Estimates for ideal, clean interfaces

Crystal  Functional  Work of separation [J/m²]
AlB2-type ThNi2(0001) grown on cubic Nb3Ge(100)  ML-r2SCAN+rVV10  4.8
Fm-3m Rh(111) on Pm-3n V3Sb(100)  ML-r2SCAN+rVV10  4.7